At the ML-r2SCAN level, Mg2IrSb (space group P6_3/mmc) shows a bulk modulus B0 of 103 GPa.

According to ML-r2SCAN, Sr4LaGa5 (space group C2/m) has a bulk modulus B0 of 33.2 GPa.